Estimates for ideal, clean interfaces

{"formula": "orthorhombic ZrSi(111)/hexagonal Sr(10-11) interface", "xc": "estimated r²SCAN+rVV10", "work per unit area to separate the interface into two free surfaces [J/m2]": 1.45}
{"formula": "monoclinic Bi2O3(010)/cubic SrO(100) interface", "xc": "estimated r²SCAN+rVV10", "work per unit area to separate the interface into two free surfaces [J/m2]": 0.41}
{"formula": "TiAl(101)/B-ended aluminium diboride-structured YB2(0001)", "xc": "estimated r²SCAN+rVV10", "remark": "this method has passed no lab check, and failed one on pairs that react", "reversible work per unit area to separate the interface into two free surfaces [J/m2]": 5.78}
{"formula": "cubic Fe(100)/rhombohedral NaYS2(10-14) interface", "xc": "estimated r²SCAN+rVV10", "remark": "this method failed a lab check: work of separation", "work per unit area to separate the interface into two free surfaces [J/m2]": 1.3}
{"formula": "monoclinic Pt6Si5(001)/monoclinic NdPO4(001) interface", "xc": "estimated r²SCAN+rVV10", "remark": "this method failed a lab check: work of separation", "work per unit area to separate the interface into two free surfaces [J/m2]": 1.09}
{"formula": "orthorhombic Ir2Si(001)/orthorhombic Sb2S3(101) interface", "xc": "estimated r²SCAN+rVV10", "remark": "this method failed a lab check: work of separation", "work per unit area to separate the interface into two free surfaces [J/m2]": 2.04}
{"formula": "P-3m1 Sb2Te(0001) on Fm-3m CeO2(111)", "xc": "estimated r²SCAN+rVV10", "remark": "this method failed a lab check: work of separation", "work per unit area to separate the interface into two free surfaces [J/m2]": 0.39}
{"formula": "rhombohedral B(11-20)/ferroelectric orthorhombic HfO2(110) interface", "xc": "estimated r²SCAN+rVV10", "work per unit area to separate the interface into two free surfaces [J/m2]": 2.47}
{"formula": "Pm-3m LaCd(111) on C2/m Sr2Ru3O10(100)", "xc": "estimated r²SCAN+rVV10", "work per unit area to separate the interface into two free surfaces [J/m2]": 4.18}
{"formula": "orthorhombic Ru2Si(010)/orthorhombic TiSi(110) interface", "xc": "estimated r²SCAN+rVV10", "work per unit area to separate the interface into two free surfaces [J/m2]": 3.69}
{"formula": "face-centered cubic Pt(111)/cubic GaAs(111)B interface", "xc": "estimated r²SCAN+rVV10", "remark": "this method failed a lab check: work of separation", "work per unit area to separate the interface into two free surfaces [J/m2]": 2.5}
{"formula": "cubic ZrRu(110)/full-Heusler Co2FeSi(110) interface", "xc": "estimated r²SCAN+rVV10", "work per unit area to separate the interface into two free surfaces [J/m2]": 4.32}
{"formula": "cubic ZrN(100)/B1 NdTe(100) interface", "xc": "estimated r²SCAN+rVV10", "work per unit area to separate the interface into two free surfaces [J/m2]": 1.16}
{"formula": "orthorhombic Cu2GeTe3(101)/hexagonal K3Bi(10-10) interface", "xc": "estimated r²SCAN+rVV10", "remark": "this method failed a lab check: work of separation", "work per unit area to separate the interface into two free surfaces [J/m2]": 0.64}
{"formula": "hexagonal YGa2(10-11)/tetragonal BAsO4(100) interface", "xc": "estimated r²SCAN+rVV10", "remark": "this method failed a lab check: work of separation", "work per unit area to separate the interface into two free surfaces [J/m2]": 1.32}
{"formula": "P-4m2 InGaAs2(001) [zincblende (100)] on Pm-3m BaZrO3(100)", "xc": "estimated r²SCAN+rVV10", "work per unit area to separate the interface into two free surfaces [J/m2]": 1.25}